Estimates, from a fitted model

For each compound: ML-estimated Debye temperature [K]; ML-estimated thermal conductivity [W/(m K)]; ML-estimated highest phonon frequency [cm-1]
Cs₂CoH₂OF₅: 200, 0.85, 1641
SrAs₂Pt: 246, 8.2, 225
AsSn₄: 193, 20.2, 150
Cr0.99Fe0.01O2 (space group P42/mnm): 729, 13.0, 695
cubic TaSnPd₂ (space group Fm3̄m): 176, 12.5, 165
AgTaV: 288, 25.6, 278
HoRhBi₃: 158, 7.6, 177
MnAgAs: 226, 1.62, 217
LiCrSe₂: 286, 1.75, 311
Os₀.₀₂₇₃Ir₀.₈₈₂₇Se₂: 241, 4.36, 264
SrCr₆P₆: 463, 4.53, 413
Ti₀.₉₅InSi₀.₀₅Au₂: 165, 12.0, 174
BaPt4Sb12: 217, 2.51, 187
K0.08Bi1.92Rh3.5S2: 208, 3.02, 354
Ca₀.₀₄Mn₀.₉₆Co₁.₈₆As₂: 334, 4.97, 305
SrAl0.7Ga0.3Ge: 278, 11.0, 352
Zn₂Si₂AsP₃: 426, 12.0, 493
SmPt₄Ge₂: 229, 6.2, 249
Ni₀.₉Au₀.₁: 391, 100, 283
EuAu₅Ti: 171, 17.1, 202
Sc3Te3N: 251, 2.25, 473
BiBaErO₄: 288, 1.14, 632
Zr₂Ni₀.₇₇Fe₀.₂₃: 225, 7.5, 212
Pb4Ru: 133, 8.6, 150
CuIn₀.₅Al₀.₅Te₂: 211, 2.97, 311
Mg₃Sc₂(SiO₄)₃: 735, 5.1, 998
TaVHg: 256, 21.0, 268
SmScTe: 239, 6.2, 202
ScRhNi: 344, 21.8, 298
orthorhombic AgNiSi (space group Pnma): 345, 33.4, 361
Ba₅Ga₄Bi₆: 155, 0.94, 179
V5GeB2: 676, 28.6, 662